{"compound": "ordered BeTe0.5Se0.5", "space_group": "No. 33", "method": "ML-r2SCAN", "hole polaron mass [m_e]": 0.58}
{"compound": "Ti3O3N2", "space_group": "No. 36", "method": "ML-r2SCAN", "hole polaron mass [m_e]": 1.93}
{"compound": "Ca2ZnSb2", "space_group": "Cmc21", "method": "ML-r²SCAN+rVV10 and r²SCAN", "hole polaron mass [m_e]": 0.291}
{"compound": "BaSe2", "space_group": "I4/mcm", "method": "ML-r²SCAN+rVV10 and r²SCAN", "hole polaron mass [m_e]": 0.76}
{"compound": "cesium palladium arsenide Cs2PdAs2", "space_group": "No. 63", "method": "ML-r²SCAN+rVV10 and r²SCAN", "hole polaron mass [m_e]": 2.26}
{"compound": "BaSiSe3", "space_group": "No. 15", "method": "ML-r²SCAN+rVV10 and r²SCAN", "hole polaron mass [m_e]": 2.36}
{"compound": "Mg3Be2Al10Te15Se5", "space_group": "P1", "method": "ML-r²SCAN+rVV10 and r²SCAN", "hole polaron mass [m_e]": 1.24}
{"compound": "GdSc3Ag4Pb8O24", "space_group": "I222", "method": "ML-r2SCAN", "hole polaron mass [m_e]": 4.7}
{"compound": "Ag2CdGeSe2S2", "space_group": "C2", "method": "ML-r2SCAN", "hole polaron mass [m_e]": 0.82}
{"compound": "SrZnGa2GeAs5", "space_group": "I-42m", "method": "ML-r2SCAN", "hole polaron mass [m_e]": 0.58}
{"compound": "Ti3Y4GeO14", "space_group": "No. 166", "method": "ML-r2SCAN", "hole polaron mass [m_e]": 3.66}
{"compound": "CdSiN2", "space_group": "No. 33", "method": "ML-r2SCAN", "hole polaron mass [m_e]": 2.03}
{"compound": "Zn12Rb2KAs6P3", "space_group": "No. 44", "method": "ML-r2SCAN", "hole polaron mass [m_e]": 0.71}
{"compound": "calcium aluminum oxide CaAl2O4", "space_group": "No. 227", "method": "ML-r2SCAN", "hole polaron mass [m_e]": 7.1}
{"compound": "TbZnPO", "space_group": "P4/nmm", "method": "ML-r2SCAN", "hole polaron mass [m_e]": 0.63}
{"compound": "ordered Bi2Te2.5Se0.5", "space_group": "No. 8", "method": "ML-r²SCAN+rVV10 and r²SCAN", "hole polaron mass [m_e]": 0.187}
{"compound": "Zr2CoIrSb2", "space_group": "I-42d", "method": "ML-r²SCAN+rVV10 and r²SCAN", "hole polaron mass [m_e]": 1.15}
{"compound": "barium strontium beryllium oxide BaSrBe2O4", "space_group": "No. 148", "method": "ML-r2SCAN", "hole polaron mass [m_e]": 10.3}
{"compound": "barium platinum oxide Ba2PtO2", "space_group": "No. 139", "method": "ML-r2SCAN", "hole polaron mass [m_e]": 2.36}
{"compound": "In2ZnMnO6", "space_group": "R3", "method": "ML-r2SCAN", "hole polaron mass [m_e]": 5.0}
{"compound": "strontium lutetium tantalum oxide Sr2LuTaO6", "space_group": "No. 225", "method": "ML-r2SCAN", "hole polaron mass [m_e]": 5.5}
{"compound": "Rb2ZnSn", "space_group": "Cmcm", "method": "ML-r2SCAN", "hole polaron mass [m_e]": 1.19}
{"compound": "SnCa3Te2O10", "space_group": "No. 14", "method": "ML-r2SCAN", "hole polaron mass [m_e]": 4.0}
{"compound": "Sn6Cd2Mg4Ge3Se16S8", "space_group": "No. 2", "method": "ML-r²SCAN+rVV10 and r²SCAN", "hole polaron mass [m_e]": 1.86}